Estimated by a model fitted to DFT

Calculations on I4/mcm Ta2Si(112) on P-3m1 ZrS2(0001) with ML-predicted r2SCAN+rVV10 (remark: this method failed a lab check: work of separation) yield a work of separation of 1.89 J/m².